Estimated by a model fitted to DFT

Formula & Symmetry & Case & Method & Remark & Result \\
\hline
4H-carborundum & - & Ga dopant on a C site paired with an In dopant on a C site & ML-predicted HSE06 hybrid DFT & shallow levels aren't counted & double acceptor level (1-/2-) above E$_{v}$ 2.35 eV \\
2H-MoS2 & P63/mmc & Re on Mo's site next to interstitial Cu & estimated HSE06 hybrid DFT & shallow levels aren't counted & donor level (1+/0) above E$_{v}$ 0.81 eV \\
bixbyite yttrium(III) oxide & - & Ta dopant on an Y site paired with an Y vacancy & ML-HSE06 hybrid DFT & shallow levels aren't counted & triple donor level (3+/2+) above E$_{v}$ 0.32 eV \\
h-boron nitride & - & Ba dopant on a B site paired with a Sn dopant on a B site & ML-predicted HSE06 hybrid DFT & shallow levels aren't counted & acceptor level (0/1-) above E$_{v}$ 4.39 eV \\
gallium(III) phosphide & - & In dopant on a Ga site paired with a P vacancy & estimated HSE06 hybrid DFT & shallow levels aren't counted & double acceptor level (1-/2-) above E$_{v}$ 2.01 eV \\
bixbyite indium sesquioxide & - & Co at an interstitial site paired with the O self-interstitial & surrogate HSE06 hybrid DFT & shallow levels aren't counted & donor level (1+/0) above E$_{v}$ 1.97 eV \\
zinc blende Si$_{0.5}$Ge$_{0.5}$ & #216 & As dopant on a Ge site paired with F at an interstitial site, long-range-ordered alloy & ML-predicted HSE06 hybrid DFT & shallow levels aren't counted & transition level (2+/0) above E$_{v}$ 0.02 eV \\
zinc-blende CdTe & F-43m & Si on Cd's site next to interstitial Cu & ML-predicted HSE06 hybrid DFT & shallow levels aren't counted & transition level (3+/1+) above E$_{v}$ 0.82 eV \\